monoclinic MgZrSi2HgS8 (space group Cm, no. 8) | ML-hybrid DFT (HSE06) | high-frequency dielectric constant ε∞: 5.4
orthorhombic strontium orthotitanate (space group Pnma, no. 62) | ML-hybrid DFT (HSE06) | static dielectric constant: 9
hexagonal silver (space group P63/mmc, no. 194), isolated Si impurity | ML-DFT (r2SCAN) | solution energy relative to the elemental solute: 0.8 eV
orthorhombic Sn(PO4)(OH) (space group Pmma, no. 51) | ML-hybrid DFT (HSE06) | estimated VBM–CBM gap: 4.9 eV
NbNi3 on top of ZnO(0001) | ML-DFT (r2SCAN) | interfacial energy per unit area (γ_int): 0.8 J/m^2
RbNaCa2As2 (space group P4mm) | ML-r2SCAN+rVV10 | hole effective mass mh*: 2.4 m₀
amorphous 82.4HfO2–11.2Al2O3–6.5Sc2O3 (mol%) | ML-DFT (r2SCAN) (remark: a learned potential made the glass) | DC dielectric constant: 17
ScAg4 on top of ZnS(001) | ML-r2SCAN with HSE06 band edges (remark: this method failed a lab check) | n-type Schottky barrier: 0.9 eV
orthorhombic TaNiB2 (space group Cmcm, no. 63), (010) surface plane | ML-DFT (PBEsol) | work function φ: 5.2 eV
hexagonal KLi6Ti8B24 (space group P6/mmm, no. 191) | ML-DFT (r2SCAN) | heat of formation: -0.7 eV atom⁻¹
tetragonal MgBeAg4S4 (space group P-421m, no. 113) | ML-DFT (r2SCAN) | shear modulus: 20 GPa
orthorhombic BAlO3 (space group Pnma, no. 62), vacancy-mediated boron self-diffusion, ion charge: 3, path: the easiest | ML-r2SCAN on a learned potential's paths | diffusion barrier: 2.5 eV
BaSn0.75Ge0.25O3/Ba0.5Ca0.5Hf0.75Ge0.25O3 heterojunction, (001) orientation, at the in-plane lattice constant of SrZr0.25Sn0.75O3 | an ML model of a dielectric-dependent hybrid + SOC (remark: this method failed a lab check) | CBO (Ba0.5Ca0.5Hf0.75Ge0.25O3 − BaSn0.75Ge0.25O3): 3.7 eV
GaSc on amorphous Al2O3 | ML-DFT (r2SCAN) (remark: a learned potential made the glass; this method failed a lab check) | effective metal work function: 3.5 eV
Ir2InGe (space group I4/mcm), (211) surface | ML-DFT (r2SCAN) | work function φ: 4.7 eV
R-3m MgCN2(01-12) on P4/nmm BaHCl(001) | ML-r2SCAN+rVV10 with HSE06 band edges | VBO (MgCN2 − BaHCl): 0.1 eV